Estimates, from a fitted model

Columns: ML-estimated energy gap [eV]; ML-estimated thermal conductivity κ [W/(cm K)]; ML-estimated formation energy [eV/atom]; ML-estimated average atomic volume [Å^3]
Nb4Sn2.99Ge0.01Se14: 0.78 0.0139 -0.70 24.0
TmCu0.8Ag0.2S2: 2.42 0.0111 -1.55 20.6
K2BaSnSe4: 2.55 0.0092 -1.36 31.6
Bi2O0.7Se2.3: 0.50 0.0082 -0.53 25.1
Mg6SSe5: 4.36 0.0259 -1.56 20.1
Rb6Ba2NbPd3N9: 1.53 0.0150 -0.45 21.3
In0.04Al0.96P: 2.48 0.285 -0.78 20.7
Rb2CBr6 (space group Fm-3m): 3.47 0.0051 -1.00 32.3
RbEr0.1La0.9Se2: 3.10 0.0156 -2.00 33.2
KLaSe4: 1.76 0.0112 -1.40 29.3
Rb19In4Hg7H19Se19O4: 2.09 0.0055 -0.78 24.6
Ag5AlS4: 1.80 0.00325 -0.42 20.0
YLaPBrO4: 4.70 0.0256 -3.23 16.42
Cu3LiGe2O6: 2.52 0.0251 -1.47 11.69
Ba2Si13B6H4: 1.16 0.062 -0.19 14.96
La2CuTe4: 0.61 0.0154 -1.35 29.7
NaEuH3: 1.78 0.0412 -0.54 13.93
Mg2SiS4: 4.27 0.0245 -1.37 19.82
Ba3GaSe4Br: 2.89 0.0071 -1.95 30.9
As0.9Ga0.9Hg0.1O0.1: 1.00 0.0294 -0.44 22.1
In0.95Ga1.05ZnSe4 (space group I-4): 2.20 0.0248 -0.76 25.2
Ca3Si0.7Ge0.3O (space group Imma): 0.83 0.0134 -1.66 21.3
Ba2LiFe2SbS8: 1.27 0.0117 -1.16 24.4
Ge2Se3: 1.91 0.0205 -0.34 26.2